1. AlAu₂Pr [Pnma, no. 62]: ML-r2SCAN meta-GGA B_0 96 GPa
2. CsO₆PaTe [Imma, no. 74]: ML-r2SCAN meta-GGA B_0 122 GPa